Estimated by a model fitted to DFT

hexagonal GaN, one B atom in place of a host Ga atom paired with a single Co interstitial at nearest-neighbour distance by ML-HSE06 => charge-neutral pair binding energy 0.78 eV
molybdenite (MoS2) (space group P63/mmc), complex of Ca in place of one Mo atom and a Mn interstitial by estimated HSE06 => binding energy (positive if they attract) (Ca_Mo(-1) + Mn_i(+2) → Ca_Mo–Mn_i(+1)) 1.67 eV